{"compound": "ScAl6InO12", "space_group": "R-3m", "method": "ML-r2SCAN+U", "formation energy per atom [eV atom⁻¹]": -3.21}